A fitted model's guesses for real and hypothetical materials

Within ML-r2SCAN+rVV10, P-43m Cu3VSe4(110) on Immm Na2PtO2(010) (remark: this method failed a lab check) is found to have a work of separation of 0.8 J/m².
Within ML-r2SCAN+rVV10, PdS$_{5}$Sc$_{2}$ in Pnma is found to have an estimated band gap of 0.4 eV.